Machine-learning estimates, not calculations

With ML-r2SCAN+rVV10, we obtain for tetragonal Ta2Ni(101) grown on tetragonal ZrGeO4(001) (remark: this method failed a lab check: work of separation) an ideal work of separation of 2.33 J/m².
With ML-r2SCAN+rVV10, we obtain for cubic PbF2(110) grown on SiO2(100) (I-42d) an ideal work of separation of 1.88 J/m².
Calculations on Pm-3m Cu3Au(110) on Pca21 HfO2(110) with ML-r2SCAN+rVV10 (remark: this method failed a lab check: work of separation) yield an ideal work of separation of 1.85 J/m².
Calculations on monoclinic Ti8Se3(20-1) grown on hexagonal Be(10-11) with ML-r2SCAN+rVV10 yield an ideal work of separation of 3.62 J/m².
Calculations on cubic Co2MnSn(100) grown on rhombohedral KLaO2(10-14) with ML-r2SCAN+rVV10 (remark: this method failed a lab check: work of separation) yield an ideal work of separation of 1.28 J/m².
Calculations on orthorhombic Ag3PS4(010) grown on tetragonal MgH2(110) with ML-r2SCAN+rVV10 yield an ideal work of separation of 0.75 J/m².
Calculations on Pm-3m YbPd(110) on P-3m1 CaMg2Bi2(0001) with ML-r2SCAN+rVV10 (remark: this method failed a lab check: work of separation) yield an ideal work of separation of 1.38 J/m².
Calculations on cubic ZnSe(111)A grown on cubic Ge(111) with ML-r2SCAN+rVV10 yield an ideal work of separation of 1.04 J/m².
With ML-r2SCAN+rVV10, we obtain for hexagonal MoN(11-20) grown on hexagonal RhTe(10-10) an ideal work of separation of 1.56 J/m².
Calculations on hexagonal Tb(10-10) grown on hexagonal SrIn2P2(0001) with ML-r2SCAN+rVV10 (remark: this method failed a lab check: work of separation) yield an ideal work of separation of 2.22 J/m².
With ML-r2SCAN+rVV10, we obtain for tetragonal Mn2Au(001) grown on rhombohedral CrI3(0001) (remark: this method failed a lab check: work of separation) an ideal work of separation of 0.89 J/m².
Calculations on orthorhombic Ni2Si(001) grown on cubic Na(110) with ML-r2SCAN+rVV10 yield an ideal work of separation of 1.65 J/m².
With ML-r2SCAN+rVV10, we obtain for orthorhombic Nb5B6(010) grown on cubic Nb(110) an ideal work of separation of 4.32 J/m².
With ML-r2SCAN+rVV10, we obtain for R-3m Sr2NBr(10-14) on Fm-3m Na2Te(111) an ideal work of separation of 0.55 J/m².
Calculations on Fm-3m Al(110) on Pnma SrCaSi(100) with ML-r2SCAN+rVV10 (remark: this method failed a lab check: work of separation) yield an ideal work of separation of 1.33 J/m².
Calculations on Pm-3m TaIr3(110) on F-43m CdTe(110) with ML-r2SCAN+rVV10 (remark: this method failed a lab check: work of separation) yield an ideal work of separation of 2.18 J/m².